| Crystal | Symmetry | Case | Theory | Median free path ℓ of the phonons that carry heat [nm] |
|---|---|---|---|---|
| BeGa2Se4 | R-3m | at 300 K | ML-r2SCAN+rVV10 | 67 |
| Ag5Ho4Zr4O16F | I-4 | at 300 K | ML-r²SCAN | 4.9 |
| Gd2MoO6 | I41/acd | at 300 K | ML-r²SCAN | 4.4 |
| As₂S₅ | C2/c | at 300 K | ML-r2SCAN+rVV10 | 4.3 |
| Hf₂Ti₂FeCoO₁₁ | Cmc2₁ | at 300 K | ML-r2SCAN+U | 29.2 |
| ordered Ba₀.₅Sr₀.₅YSnS₃ | P2 | at 300 K | ML-r2SCAN+rVV10 | 12.8 |
| Ca2Cu3O4Br2 | I4/mmm | at 300 K | ML-r²SCAN | 12.0 |
| LaLuCoRhO₆ | Pnma | at 300 K | ML-r2SCAN+U | 45 |
| Zn₃Fe₂Se₆ | R3 | at 300 K | ML-r²SCAN | 108 |
| ordered Rb₀.₅Na₀.₅MgNiAtO₆ | P2₁/c | at 300 K | ML-r2SCAN+U | 25.8 |
| Zn2NiTiO6 | R-3 | at 300 K | ML-r2SCAN+U | 32.7 |
| La₃MnGaS₇ | P6₃ | at 300 K | ML-r²SCAN | 49 |
| K3BAs2 | C2/c | at 300 K | ML-r2SCAN+rVV10 | 10.4 |
| Fe₂HfO₅ | C2/c | at 300 K | ML-r²SCAN | 36.3 |
| Cr₂InPO₆ | R3 | at 300 K | ML-r2SCAN+U | 83 |
| CuYN₂ | P6₃/mmc | at 300 K | ML-r²SCAN | 54 |